compound, symmetry, method, low-frequency dielectric constant
SrCdAg2S2F2, P21, ML-r2SCAN, 15
zinc aluminum vanadium nitride (Zn2AlVN4), Pmn21, ML-r2SCAN, 13
strontium titanium aluminum nitride (Sr18Ti3Al11N27), P63/mcm, ML-r2SCAN, 16
CNbN3, I212121, ML-HSE06, 25
Ca3SiB6C21, P2, ML-r2SCAN, 14
AgNbP2S6, C2, ML-r2SCAN and r2SCAN+rVV10, 14
cesium gallium arsenide (Cs2GaAs2), Cmcm, ML-r2SCAN+rVV10, 10
SrSiV2O8, C2/c, ML-r2SCAN, 10
CaScO(AsO4), C2/c, ML-r2SCAN, 16
gold plutonium bromide (AuPuBr6), I4/m, ML-r2SCAN and r2SCAN+rVV10, 9
yttrium scandium thallium oxide (YScTl2O4), P-1, "ML-r2SCAN, with HSE06's ε∞", 28
Sr4Si3Ge3S16, F222, ML-r2SCAN, 10
TaCl4, C2/m, ML-r2SCAN and r2SCAN+rVV10, 7
Co9MoS2O18, P63/m, ML-r2SCAN+U, 10
KPuP2S7, R3m, ML-r2SCAN and r2SCAN+rVV10, 9
aluminum ruthenium oxide (Al3RuO6), R3, ML-r2SCAN, 12
Hf3W3Se4O8, P21/c, ML-r2SCAN and r2SCAN+rVV10, 15
La2Sn2O5Se2, C2/m, ML-r2SCAN, 15
lanthanum thorium niobium oxide (LaTh2NbO8), I-42m, ML-r2SCAN, 23
Na2ScPuO6, R-3, ML-r2SCAN+U+rVV10 and HSE06, 19
Mg2Si3O8, C2/m, ML-r2SCANh, 9
GdBGaAlO6, P-1, ML-HSE06, 14
barium hydride iodide, P4/nmm, ML-r2SCAN and r2SCAN+rVV10, 9
erbium indium molybdenum oxide (Er3In3MoO12), R-3m, ML-r2SCANh, 45